Calculated results with some random noise added

{"compound": "anatase TiO2", "system": "interstitial Co atoms in the +3 charge state, unpaired electrons: 2", "method": "approximate r2SCAN", "activation energy for migration (in all three dimensions) [eV]": 1.3}
{"compound": "zinc-blende AlAs", "system": "+3 state of interstitial In", "method": "approximate r2SCAN", "rate-limiting migration barrier (in all three dimensions) [eV]": 2.2}
{"compound": "LiTaO3", "space_group": "R3c", "system": "W migration by the interstitial mechanism, rhombohedral, charge +6", "method": "approximate HSE06", "remark": "In r2SCAN a form with the displaced host atom further from the guest, or the host further rearranged, lies up to 0.2 eV below the lowest compact form; In r2SCAN the search met a form with two or more host atoms on other elements' sites, 3.4 eV under the path's top; The lowest form's or the saddle's largest moves, in the smaller cell and then in HSE06, add up to over 0.8 Å, so HSE06's value is less sure", "activation energy for migration (in all three dimensions) [eV]": 4.69}
{"compound": "HfSiO4", "space_group": "I41/amd", "system": "W(i) in the +2 charge state, zircon-type, unpaired electrons: 2", "method": "approximate HSE06", "rate-limiting migration barrier (along [0 0 1]) [eV]": 1.39}
{"compound": "CdTe", "system": "Al on interstitial sites in charge state +1, zinc-blende", "method": "approximate HSE06", "rate-limiting migration barrier (in all three dimensions) [eV]": 0.6}
{"compound": "wurtzite ZnO", "system": "vanadium diffusing interstitially, q=+2, unpaired electrons: 3", "method": "approximate r2SCAN meta-GGA", "remark": "In r2SCAN a form with the displaced host atom further from the guest, or the host further rearranged, lies up to 0.2 eV below the lowest compact form; At the lowest form or the saddle a carrier is only weakly bound, and spreads over much of the supercell", "ΔEm for migration in the (0 0 1) plane [eV]": 0.89}
{"compound": "GaP", "space_group": "F-43m", "system": "interstitial H diffusion, zinc-blende, charge +1", "method": "approximate r2SCAN", "migration barrier (in all three dimensions) [eV]": 0.67}
{"compound": "Ge", "system": "interstitial Mo in the +1 charge state, diamond-cubic, unpaired electrons: 1", "method": "approximate r2SCAN", "remark": "The search reached its limit of time before it had tried every likely hop, so a lower path is likelier than usual; The program warned of excitonic_instability at the lowest form or on the highest hop, so an electronic state may not be the lowest; If the spin changes on the way, to 3 unpaired electrons, the barrier in r2SCAN could be as low as 0.68 eV; If the spin changes on the way, to 5 unpaired electrons, the barrier in r2SCAN in the smaller cell could be as low as 0.83 eV", "migration barrier (in all three dimensions) [eV]": 0.9}
{"compound": "β-Ga2O3", "system": "+5 state of mobile interstitial P", "method": "approximate r2SCAN", "remark": "In r2SCAN a form with the displaced host atom further from the guest, or the host further rearranged, lies up to 0.2 eV below the lowest compact form", "migration barrier (along [0 1 0]) [eV]": 2.22}
{"compound": "orthorhombic YF3", "system": "-1 state of Br in interstitial configuration", "method": "approximate r2SCAN", "migration energy (within the (1 0 0) plane) [eV]": 1.51}
{"compound": "C", "space_group": "Fd-3m", "system": "Si substituting C and migrating via a C vacancy in the -2 charge state, diamond-cubic", "method": "approximate r2SCAN", "migration barrier (in all three dimensions) [eV]": 8.06}
{"compound": "BN", "system": "S_int in the 0 charge state, hexagonal", "method": "approximate HSE06", "migration barrier (within the (0 0 1) plane) [eV]": 0.31}
{"compound": "LaAlO3", "system": "B interstitial [+3], rhombohedral", "method": "approximate r2SCAN", "long-range migration barrier (within the (0 0 1) plane) [eV]": 1.68}
{"compound": "InGaAs2", "space_group": "P-4m2", "system": "migration of interstitial Cl, ordered zinc-blende, charge +1", "method": "approximate r2SCAN", "activation energy for migration (within the (0 0 1) plane) [eV]": 1.28}
{"compound": "SnO2", "system": "interstitial Br atoms in charge state -1, rutile", "method": "approximate HSE06", "remark": "In r2SCAN a form with the displaced host atom further from the guest, or the host further rearranged, lies up to 0.5 eV below the lowest compact form", "long-range migration barrier (along [0 0 1]) [eV]": 0.22}
{"compound": "4H-SiC", "system": "As_Si with a neighbouring V_Si in the -2 charge state, unpaired electrons: 1", "method": "approximate HSE06", "long-range migration barrier (within the (0 0 1) plane) [eV]": 3.15}